formula, symmetry, functional, estimated VBM–CBM gap [eV]
Hf4Ni5Pt2Rh10, "Pbam, orthorhombic", ML-r²SCAN, 0.00
LiLu2Se2Te2, "C2/m, monoclinic", ML-r2SCAN+rVV10, 0.00
Co3Mg5, "P4/mmm, tetragonal", ML-r²SCAN, 0.00
GeO6SbY, "P312, trigonal", ML-r²SCAN, 4.35